Machine-learning estimates for possibly hypothetical materials (not simulated directly)

Calculations on an InxGa1−xAs (x = 0.875)/CdS heterostructure (substrate: InP(001)) with ML-HSE06 with spin–orbit coupling (remark: this method failed a lab check) yield a valence band offset of In0.875Ga0.125As with respect to CdS of 1.45 eV.